Surrogate-model predictions

NbRuSb(110) [F4̄3m] on a CsF(100) [Fm3̄m] substrate | ML-predicted r2SCAN+rVV10 | ideal work of separation 0.86 J m-2